Ta2NbCo3Si3 (Pnma, #62), (100) face / ML-DFT-r2SCAN / surface energy: 3.08 J/m2
Ba3SrZn4Cu12 (P-6, #174), (0001) face / ML-r2SCAN+rVV10 / surface energy: 0.81 J/m2
Mn7Hg9 (I4/mmm, #139), (102) face / ML-DFT-r2SCAN / surface energy: 0.73 J/m2
Cs3CoSe3 (P2_1/c, #14), (001) face / ML-r2SCAN+rVV10 / surface energy: 0.25 J/m2
Ca2La5S3N4 (I4/mmm), (001) surface / ML-r2SCAN+rVV10 / surface energy: 0.63 J/m2
NiGeSe3 (R-3, #148), (10-17) face / ML-r2SCAN+D4 / surface energy: 0.34 J/m2
Y2Nb2C3 (R-3m, #166), (01-15) face / ML-DFT-r2SCAN / surface energy: 1.47 J/m2
Fe6NiRh5 (Immm, #71), (112) face / ML-DFT-r2SCAN / surface energy: 2.26 J/m2
KW4O12 (Im-3m, #229), (211) face / ML-DFT-r2SCAN / surface energy: 0.95 J/m2
Ir5Pd (Cmmm, #65), (221) face / ML-DFT-r2SCAN / surface energy: 2.30 J/m2
InMoN2 (C2/m, #12), (10-1) face / ML-r2SCAN+rVV10 / surface energy: 0.75 J/m2
CsAgHgTe2 (C2/m, #12), (10-2) face / ML-r2SCAN+rVV10 / surface energy: 0.30 J/m2
Hf7TiO16 (P-1), (1-31) surface / ML-DFT-r2SCAN / surface energy: 1.33 J/m2
KMoO3(IO3) (P2_1/c, #14), (110) face / ML-DFT-r2SCAN / surface energy: 0.29 J/m2
Ba4Zn9Ga3 (Pmmn, #59), (110) face / ML-r2SCAN+rVV10 / surface energy: 0.83 J/m2
Ti3In2 (P4/m, #83), (111) face / ML-DFT-r2SCAN / surface energy: 1.47 J/m2
Sr2TbNbO6 (Imm2), (010) surface / ML-DFT-r2SCAN / surface energy: 1.12 J/m2
Cu2MgSnSe4 (I-4, #82), (101) face / ML-DFT-r2SCAN / surface energy: 0.45 J/m2
PdPtZn2 (Fm-3m, #225), (100) face / ML-DFT-r2SCAN / surface energy: 1.64 J/m2
LaZr2Ir2 (I4/mmm, #139), (310) face / ML-DFT-r2SCAN / surface energy: 1.55 J/m2
La2Ni16Ga (R3m, #160), (21-31) face / ML-DFT-r2SCAN / surface energy: 1.89 J/m2
Th5PS4 (Immm), (015) surface / ML-DFT-PBEsol / surface energy: 1.04 J/m2
MgSrRh (P2_1/m, #11), (10-1) face / ML-r2SCAN+rVV10 / surface energy: 0.72 J/m2
LaMg9Pd2 (I41/amd), (112) surface / ML-DFT-r2SCAN / surface energy: 0.96 J/m2